Estimates, from a fitted model

Columns: ML-estimated lattice parameter a [nm]; ML-estimated shear modulus [GPa]; ML-estimated temperature of fusion [K]; ML-estimated linear thermal expansion coefficient [10⁻⁶/K]
Ta3Cl4Br4 (P-3m1, No. 164) = 0.593, 14, 875, 20
SrPtFe11 (I4/mmm, No. 139) = 0.93, 61, 1528, 11
ErPtS (F-43m, No. 216) = 0.595, 45, 1860, 11
RbBFeP2O11 (P6_122, No. 178) = 0.83, 24, 891, 16
R-3m B3.9SbSi0.1 = 0.71, 120, 1866, 5.2
SrCdC4S4N4 (I-4, No. 82) = 1.09, 9, 630, 18
SmB2Rh2.97I0.03 (P6/mmm, No. 191) = 0.560, 110, 2170, 9
Rb2GeCu2S4 (P4_2/mcm, No. 132) = 0.625, 18, 1154, 22